Q: What does ML-r2SCAN meta-GGA give for Al2O5Sr2 (Ima2)?
A: The hole mass is 1.3 m_e.

Q: What does ML-r2SCAN+rVV10 give for Br6Li2Re (C2/m)?
A: The hole mass is 2.3 m_e.

Task: estimate the ML-r2SCAN+rVV10 result for Al4MnTe8Zn3 (I-42d).
Answer: hole mass 1.0 m_e

Task: estimate the ML-r2SCAN meta-GGA result for F7PdRbZr (P1).
Answer: hole mass 25 m_e